HoIn3 in #221 was studied in ML-r2SCAN meta-GGA (remark: 4f levels left out), where its estimated E_gap equals 0.00 eV.